ML estimates for known or invented materials

Formula  Space group  Case  Theory  Remark  Result
In0.0625Al0.9375As0.6875P0.3125/Si0.6875Ge0.1875Sn0.125 interface (substrate: AlAs(001))  -  -  ML-HSE06 + SOC  this method failed a lab check  conduction band lineup (Si0.6875Ge0.1875Sn0.125 measured from In0.0625Al0.9375As0.6875P0.3125) -0.14 eV
cubic Ta  Im-3m, no. 229  isolated Ba impurity  ML-r2SCAN  -  heat of solution ΔH_sol from the pure element 5.01 eV
hexagonal Zn3Al  P63/mmc, no. 194  -  ML-r2SCAN  -  intrinsic resistivity at 300 K 5.5 micro-ohm cm
orthorhombic SrLaInO4  Pca21, no. 29  N_{O} center  ML-HSE06  further charges may be stable  (0/-) charge transition level above the VBM 1.76 eV
tetragonal Pb2MnO4  P42/mbc, no. 135  -  ML-HSE06  -  high-frequency dielectric constant 5.50
crystalline Ag3Cu/Al2O3 stack, with 7 interfacial O atoms per nm²  -  -  ML-r2SCAN  a learned potential made the glass; this method failed a lab check  Φm,eff 6.26 eV
trigonal SrCaMg10Bi8  P-3m1, no. 164  Sr_{i} center  ML-HSE06  further charges may be stable  (+/0) charge transition level above the VBM 0.63 eV
tetragonal Ca3AgAs3  I41/a, no. 88  -  ML-r2SCAN  -  bulk modulus K 53 GPa
PaPd2Al2  I4/mmm  -  ML-r2SCAN  -  shear elastic modulus 36.2 GPa
hexagonal ScB2(10-11)/orthorhombic Ag2GeO3(010) interface  -  -  ML-r2SCAN+rVV10  this method failed a lab check  ideal work of separation 3.26 J m⁻²
orthorhombic SrAl4O7  Pmn21, no. 31  -  ML-r2SCAN0  without LO-TO splitting  highest-frequency Γ mode without LO–TO splitting 1001 cm^-1
Ta host with N solute at T = 550 K  -  -  ML-r2SCAN  -  intergranular segregation free energy -1.31 eV
tetragonal KInTe2(110)/hexagonal MoTe2(0001) interface  -  -  ML-r2SCAN+rVV10 with HSE06 band edges  -  valence band lineup (KInTe2 measured from MoTe2) 0.71 eV
monoclinic Na6Al2Tl3InCl4F8  P2/m, no. 10  -  ML-r2SCAN+rVV10  -  me* 0.67 m_e
triclinic Ti6Tl3Cr3Sn4N9O20  P1, no. 1  -  ML-r2SCAN+rVV10  -  predicted E_gap 0.92 eV
orthorhombic Ce3Ag4Sn4  Immm, no. 71  (110) surface plane  ML-r2SCAN  -  E_vac − EF 3.61 eV
TiAl3 on top of Ge(100)  -  -  ML-r2SCAN with HSE06 band edges  this method failed a lab check  n-type Schottky barrier 0.43 eV
NbRh on top of 6H-SiC(0001)  -  -  ML-r2SCAN  -  specific interface energy γi 0.73 J m⁻²
orthorhombic Y3Mg2TaBi2O12  P212121, no. 19  -  ML-r2SCAN  -  hole effective mass 3.5 m_e
Cu2CdSnTe4  I-4  -  ML-r2SCAN+rVV10  -  shear elastic modulus 20.2 GPa
triclinic KErW2O8  P1, no. 1  -  ML-HSE06  -  high-frequency dielectric constant 3.72
amorphous P41Se25S34 (at.%)  -  -  ML-r2SCAN+rVV10  a learned potential made the glass  modulus of elasticity in tension 14.2 GPa
GaSb/In0.25Al0.3125Ga0.4375Sb interface (substrate: In0.5625Al0.4375Sb(001))  -  -  ML-HSE06 + SOC  this method failed a lab check  conduction band lineup (In0.25Al0.3125Ga0.4375Sb measured from GaSb) 0.29 eV
tetragonal NbGaGe2  P4/mmm, no. 123  -  ML-r2SCAN  -  bulk modulus K 123 GPa